crystal, symmetry, theory, total (electronic + ionic) dielectric constant
Mg2Sr2Bi2S, I4/mmm, ML-r2SCAN and r2SCAN+rVV10, 24
Bi6WO12, R-3, ML-r2SCAN, 53
Na2ZnSnSe4, "P-1, no. 2", ML-r2SCAN, 11
SbPO4, "I41/amd, no. 141", ML-HSE06, 30
CuZn2InSe4, "Pmn21, no. 31", ML-r2SCAN, 11
Cs4FeMo4Au3O20, R-3m, ML-r2SCAN, 8
HfSnS4, "P2/c, no. 13", ML-PBE0, 18
BaSr2MgH8, "P212121, no. 19", ML-r2SCAN and HSE06, 11